1. Mg1 Ni4 Sr5 (C2/m): ML-r2SCAN ε_2 at 1.25 eV excluding the intraband (Drude) term 16.7
2. Al1 Hf1 Mn2 (Fm-3m): ML-r2SCAN ε_2 at 1.25 eV excluding the intraband (Drude) term 26.8
3. Mn8Fe2Si2Ge3S2 (P6/mmm): ML-r2SCAN ε_2 at 1.25 eV excluding the intraband (Drude) term 25.8
4. Mo3 Ti4 V1 (P-31m): ML-r2SCAN ε_2 at 1.25 eV excluding the intraband (Drude) term 35.3